Estimated by a model fitted to DFT

* Ce(001) on Ca-ended CaZrO3(010) (orthorhombic perovskite structure): ML-r2SCAN+rVV10 (remark: this method failed a lab check: a work of adhesion's change between two substrates) work of separation 1.36 J/m²
* RuAl(111) (Pm-3m) deposited on CuAl₂(110) (I4/mcm): ML-r2SCAN+rVV10 work of separation 5.13 J/m²